Compound & Symmetry & Theory & Result \\
\hline
orthorhombic BCa₂HN₂ & Pnma & ML-HSE06 hybrid DFT & electronic permittivity 3.8 \\
hexagonal Nb₃O₆Sc & P6₃/mcm & ML-r2SCANh & electronic permittivity 9 \\
monoclinic Cu₂MoO₆ & P2/c & ML-r2SCAN and HSE06 & electronic permittivity 8 \\
Li3Zn2I3Br4 & P1 & ML-r2SCAN meta-GGA & electronic permittivity by r2SCAN 3.3 \\
monoclinic O₁₃Se₂Ta₂Zr & C2 & ML-r2SCAN meta-GGA & electronic permittivity by r2SCAN 4.0 \\
triclinic O₆Y₃Zn & P1̄ & ML-r2SCAN and HSE06 & electronic permittivity 4.1 \\
orthorhombic Cd₂Se₂Si & Imm2 & ML-r2SCAN meta-GGA & electronic permittivity by r2SCAN 8 \\
monoclinic BaCdFN & C2/m & ML-r2SCAN meta-GGA & electronic permittivity 5.1 \\
monoclinic FeNO₄ & P2/c & ML-r2SCAN meta-GGA & electronic permittivity by r2SCAN 4.1 \\
orthorhombic CdCl₃Na & Pnma & ML-r2SCAN meta-GGA & electronic permittivity by r2SCAN 3.0 \\
trigonal BeNd₂O₅Sr & P3̄m1 & ML-r2SCAN+U and HSE06 & electronic permittivity 3.9 \\
monoclinic BaGeO₈P₂ & C2/c & ML-HSE06 hybrid DFT & electronic permittivity 2.7 \\